Table 1. Selected properties of Li2GaH4ClO4. ML-estimated refractive index: 1.5
The room-temperature ML-estimated refraction index of YH3CN3 is 1.81.